| compound | symmetry | functional | result |
|---|---|---|---|
| AgIn15As15I | P3m1 | ML-r2SCANh | energy of formation -0.37 eV/atom |
| Ag₃In₃Ni | C2/m, #12 | ML-r2SCAN | plasma frequency 5.88 eV |